Compound & Symmetry & Theory & Result \\
\hline
Tc$_6$Ge$_2$B & P-62m, No. 189 & ML-DFT-r2SCAN & energy of the lowest plasmon mode 22.0 eV \\
Al$_5$Ca$_7$La & Imm2, No. 44 & ML-DFT-r2SCAN & interband imaginary permittivity ε″ at 0.5 eV 66 \\
Zn$_2$BaF$_6$ & C2/m, No. 12 & ML-r2SCAN shifted to the HSE06 gap & index of refraction at 589 nm 1.46 \\
Ir$_4$HfB$_4$ & Cm, No. 8 & ML-DFT-r2SCAN & interband imaginary permittivity ε″ at 1.25 eV 21.8 \\
Be$_{11}$Th$_2$As$_3$N$_7$ & R3c, No. 161 & ML-DFT-r2SCAN & splitting between the lowest and second-lowest conduction bands 0.23 eV \\
Sn$_5$V$_2$La$_9$O$_{17}$ & P2/m, No. 10 & ML-DFT-r2SCAN & plasmonic figure of merit −ε′/ε″ at 633 nm 0.00 \\
monoclinic MnC2O5 & C2/c & ML-r2SCAN+rVV10 and HSE06 & band strength A of the most intense IR absorption 2601 km/mol \\
Mo$_2$Ti$_2$MgO$_8$Br$_2$ & Immm, No. 71 & ML-DFT-r2SCAN & magnetization 0.002 T \\